Compound; Symmetry; Case; Theory; Remark; Result
amorphous As51Si11S38; -; -; ML-r2SCAN+D3; a learned potential made the glass; energy of formation per atom -0.16 eV per atom
La2Ta3Te4Se; P-6m2; -; ML-r2SCAN+rVV10; -; shear modulus G 50 GPa
C13H13FO4; P21; -; ML-r2SCAN+rVV10; -; effective mass (holes) 11.1 m₀
La2ScMg3; P4/mmm; -; ML-r2SCAN; -; E_f -0.07 eV per atom
LiH2C5O4; P-1; oxygen self-interstitial; ML-HSE06; further charges may be stable; (0/+1) level relative to the valence band maximum 0.80 eV
Cs2CeTiBi2S8; P-4m2; -; ML-r2SCAN+rVV10; -; effective mass (holes) 1.01 m₀
Rh4YSn; F-43m; -; ML-r2SCAN, quasi-harmonic to first order; -; mean linear thermal expansion coefficient at 300 K from r2SCAN 11.2 10⁻⁶/K
Sr2PtGa3; Pmm2; -; ML-r2SCAN; -; ωp 4.15 eV
orthorhombic Ca3GeO(121) with a cubic ThNiSn(110) overlayer; -; -; ML-r2SCAN+rVV10 with HSE06 band edges; -; valence band offset (ThNiSn relative to Ca3GeO) -0.43 eV
GaZnAsTe; R3m; temperature: 300; ML-r2SCAN+rVV10; -; κL (avg., isotopically pure, 300 K, r2SCAN-BTE) 19.7 W/m-K
Si–Bi–P–O–N glass (30.4 at.% Si, 2.8 at.% Bi, 2.1 at.% P, 53 at.% O and 11.6 at.% N); -; -; ML-r2SCAN+rVV10; a learned potential made the glass; elastic modulus 84 GPa
AuGa2 on Si(001), with segregated As; -; -; ML-r2SCAN; -; specific interfacial energy 0.70 J m⁻²
molybdenum (Mo); I-43m; dilute Se solute; ML-r2SCAN; -; heat of solution ΔH_sol from the pure element 1.31 eV
InP/In0.5Al0.5As0.75Sb0.25 heterostructure, strained to GaSb (001); -; -; ML-HSE06 + SOC; this method failed a lab check; conduction band offset (In0.5Al0.5As0.75Sb0.25 relative to InP) 0.23 eV
ZnFe2Se3; Imm2; -; ML-HSE06 with spin-orbit coupling where it matters, averaged at 300 K, over all directions; -; average hole effective mass (HSE06) 2.58 m₀
Li21Zn3Cu28Ru4; P-4; -; ML-r2SCAN; -; shear modulus G 35.0 GPa
SrPd4O8; P-1; neutral vacant strontium site, at the Sr-rich extreme; ML-r2SCAN+U; -; energy of formation 8.84 eV
Ba2SrSnS4; P2/m; (10-1) surface, from the bulk band edges; ML-HSE06; -; VBM depth below vacuum 4.10 eV
Nd2BeO4; Pna21; -; ML-PBEsol+U; -; total (electronic + ionic) dielectric constant 23.1
corundum-structured Al2O3(11−20)–Tl(0001) interface; -; -; ML-r2SCAN+rVV10 with HSE06 band edges; -; electron injection barrier 2.53 eV
lanthanum lutetium oxide (LaLuO3); Imma; -; ML-r2SCAN+rVV10; -; E_f -3.82 eV per atom
Sr2NiF6; P-3; -; ML-r2SCAN+U; -; electron effective mass m* 32 m₀
BaSn3ZrN4; Cm; aluminum-on-tin substitution; ML-r2SCAN with HSE06 band edges; further charges may be stable; acceptor ionization energy (-1/0) 1.00 eV
tetragonal Mo5Si3(110)/rhombohedral Cs2O(0001); -; -; ML-r2SCAN+rVV10; this method failed a lab check; work of separation 0.56 J m⁻²
orthorhombic SrY2O4(001)/cubic TaN(100); -; -; ML-r2SCAN+rVV10; this method failed a lab check; work of separation 1.55 J m⁻²
GaCrF6; P3; -; ML-r2SCAN+U; -; electron effective mass m* 4.4 m₀
LuIrPt2Si; P4mm; (001) surface; ML-r2SCAN; -; surface energy γ 1.78 J m⁻²
amorphous Al57Si28Sr15 oxide; -; -; ML-r2SCAN with HSE06's shift; "a learned potential made the glass; this method failed a lab check"; estimated Eg (Tauc) 5.97 eV
tetragonal TlSe(211)/cubic Au(110); -; -; ML-r2SCAN+rVV10; this method failed a lab check; work of separation 1.23 J m⁻²
Ti4Nb3Al; Im-3m; -; ML-r2SCAN, quasi-harmonic to first order; -; mean linear thermal expansion coefficient at 300 K from r2SCAN 8.0 10⁻⁶/K
Zr6CN2(2-1-11); P-31m; -; ML-r2SCAN; -; workfunction 3.60 eV
tetragonal Sn(101)/cubic GeTe(111) contact; -; -; ML-r2SCAN+rVV10 with HSE06 band edges; this method failed a lab check; electron injection barrier 0.35 eV